{"compound": "Ag2BaO2", "space_group": "I41/amd", "method": "ML-r2SCAN", "phonon free energy at 100 K [meV/atom]": 28.7}
{"compound": "Mg3Cr2O7", "space_group": "P-421m", "method": "ML-r2SCAN+U shifted to the HSE06 gap", "double refraction at long wavelengths": 0.096}